Surrogate-model predictions

ML-predicted r²SCAN+rVV10 predicts that MgAg(110)/Nb$_{3}$Si$_{2}$(100) has a work of interfacial separation of 2.3 J/m².

ML-predicted r²SCAN+rVV10 predicts that CuTe(001)/In(110) has a work of interfacial separation of 0.4 J/m².

ML-predicted r²SCAN+rVV10 gives the Sn(100)/TaN-terminated Ta$_{2}$N(10$\bar{1}$1) interface (remark: this method has passed no lab check, and failed one on pairs that react) a work of separation (WoS) of 1.9 J/m².

ML-predicted r²SCAN+rVV10 predicts that P63/mcm Ta5N6(0001) on P-3c1 Mg4Nb2O9(0001) (remark: this method failed a lab check: work of separation) has a work of interfacial separation of 3.9 J/m².

ML-predicted r²SCAN+rVV10 gives Be(10$\bar{1}$0)/K$_{2}$PtS$_{2}$(001) (remark: this method failed a lab check: work of separation) a work of interfacial separation of 0.4 J/m².

ML-predicted r²SCAN+rVV10 gives Cmcm TaB(001) on Cmce Ga(111) a work of interfacial separation of 3.2 J/m².

ML-predicted r²SCAN+rVV10 gives Sn(100)/NaBr(110) (remark: this method failed a lab check: work of separation) a work of interfacial separation of 0.3 J/m².

ML-predicted r²SCAN+rVV10 predicts that Mo(110)/HoTe(100) has a work of interfacial separation of 2.3 J/m².

ML-predicted r²SCAN+rVV10 gives ScPt(110)/TaS$_{2}$(0001) a work of interfacial separation of 2 J/m².

ML-predicted r²SCAN+rVV10 predicts that P63/mmc Ti(10-10) on I41/a BaWO4(001) (remark: this method failed a lab check: work of separation) has a work of interfacial separation of 1.8 J/m².

ML-predicted r²SCAN+rVV10 gives Mo$_{2}$C(111)/GdTaO$_{4}$(11$\bar{1}$) (remark: this method failed a lab check: work of separation) a work of interfacial separation of 1.9 J/m².

ML-predicted r²SCAN+rVV10 predicts that TiAl(110)/Co$_{2}$AlSi$_{2}$(0001) has a work of interfacial separation of 3.2 J/m².

ML-predicted r²SCAN+rVV10 predicts that the Sb(0001)/tetragonal zirconia-type HfO$_{2}$(001) interface (remark: this method failed a lab check: a work of adhesion's change between two substrates) has a work of separation (WoS) of 0.3 J/m².

ML-predicted r²SCAN+rVV10 predicts that Fe(110)/WN(0001) has a work of interfacial separation of 6 J/m².

ML-predicted r²SCAN+rVV10 gives P4132 Ta3Al2C(100) on I4/mmm In(101) a work of interfacial separation of 2.4 J/m².

ML-predicted r²SCAN+rVV10 predicts that TaN(10$\bar{1}$1) (P$\bar{6}$2m)/Co$_{2}$MnSi(110) has a work of interfacial separation of 3 J/m².

ML-predicted r²SCAN+rVV10 gives Fm-3m ThN(100) on Im-3m Mo(100) a work of interfacial separation of 2.9 J/m².

ML-predicted r²SCAN+rVV10 gives Lu(0001)/ZrRu(110) a work of interfacial separation of 3.5 J/m².

ML-predicted r²SCAN+rVV10 gives Cu(111)/NiSb(10$\bar{1}$0) a work of interfacial separation of 1.8 J/m².

ML-predicted r²SCAN+rVV10 gives Pnma Pd3B(001) on Fm-3m MnS(100) (remark: this method failed a lab check: work of separation) a work of interfacial separation of 1.4 J/m².

ML-predicted r²SCAN+rVV10 predicts that bcc W(111)/As$_{2}$Te$_{3}$(001) (remark: this method failed a lab check: work of separation) has a work of interfacial separation of 3.4 J/m².

ML-predicted r²SCAN+rVV10 gives NdOCl(001)/Sr$_{3}$Sn$_{2}$O$_{7}$(100) a work of interfacial separation of 0.6 J/m².

ML-predicted r²SCAN+rVV10 predicts that ZrSi(010)/NdCd(100) has a work of interfacial separation of 2.9 J/m².

ML-predicted r²SCAN+rVV10 gives WS$_{2}$(0001)/MgPdF$_{6}$(01$\bar{1}$2) a work of interfacial separation of 0.3 J/m².

ML-predicted r²SCAN+rVV10 predicts that Fd-3m LaPt2(110) on P63/mmc LiO(11-20) (remark: this method failed a lab check: work of separation) has a work of interfacial separation of 3.7 J/m².

ML-predicted r²SCAN+rVV10 gives SrPd$_{5}$(0001)/BiOCl(001) (remark: this method failed a lab check: work of separation) a work of interfacial separation of 0.8 J/m².

ML-predicted r²SCAN+rVV10 gives AlN(10$\bar{1}$0)/FeAs$_{2}$(010) a work of interfacial separation of 1.6 J/m².

ML-predicted r²SCAN+rVV10 predicts that Rh$_{2}$P(111)/ZrPtGe(001) has a work of interfacial separation of 3.7 J/m².

ML-predicted r²SCAN+rVV10 predicts that CoPt(001)/tetragonal HfO$_{2}$(101) (remark: this method failed a lab check: work of separation) has a work of interfacial separation of 1.7 J/m².

ML-predicted r²SCAN+rVV10 predicts that LiGa(110)/HfSi$_{2}$(010) has a work of interfacial separation of 2.3 J/m².

ML-predicted r²SCAN+rVV10 gives Fm-3m HfB12(110) on Pm-3m TmAu(110) a work of interfacial separation of 3.6 J/m².

ML-predicted r²SCAN+rVV10 gives NbIr(100)/Mo$_{2}$C(111) a work of interfacial separation of 5.1 J/m².